Neural-network predictions.

amorphous SiO2–HfO2 dielectric stack incorporating a layer of Al–Mo–O with cation fractions of 75% Al and 25% Mo by ML-r2SCAN meta-GGA (remark: a learned potential made the glass; this method failed a lab check; the HfO2 is largely crystalline) → threshold shift 0.130 V
amorphous SiO2–HfO2 dielectric stack incorporating a layer of Na–W–O with cation fractions of 50% Na and 50% W by ML-r2SCAN meta-GGA (remark: a learned potential made the glass; this method failed a lab check; the HfO2 is largely crystalline) → threshold shift -1.008 V
amorphous SiO2–HfO2 dielectric stack incorporating a layer of Sc–Tc–O with cation fractions of 75% Sc and 25% Tc by ML-r2SCAN meta-GGA (remark: a learned potential made the glass; this method failed a lab check; the HfO2 is largely crystalline) → threshold shift -0.215 V
amorphous SiO2/HfO2 with an oxide layer of 50% Nd and 50% Sc by ML-r2SCAN meta-GGA (remark: a learned potential made the glass; this method failed a lab check; the HfO2 is largely crystalline) → threshold shift -0.381 V
amorphous SiO2/HfO2 with a dipole layer of Tl oxide (3.6×10¹⁴ cations/cm²) by ML-r2SCAN meta-GGA (remark: a learned potential made the glass; this method failed a lab check; the HfO2 is largely crystalline) → threshold shift -1.157 V
amorphous SiO2–HfO2 dielectric stack incorporating a layer of P–U–O with cation fractions of 75% P and 25% U by ML-r2SCAN meta-GGA (remark: a learned potential made the glass; this method failed a lab check; the HfO2 is largely crystalline) → threshold shift -0.533 V
amorphous SiO2–HfO2 dielectric stack incorporating a layer of Gd–Sn–O with cation fractions of 50% Gd and 50% Sn by ML-r2SCAN meta-GGA (remark: a learned potential made the glass; this method failed a lab check; the HfO2 is largely crystalline) → threshold shift -0.231 V
amorphous SiO2–HfO2 dielectric stack incorporating a layer of Mo–Po–O with cation fractions of 75% Mo and 25% Po by ML-r2SCAN meta-GGA (remark: a learned potential made the glass; this method failed a lab check; the HfO2 is largely crystalline) → threshold shift -0.629 V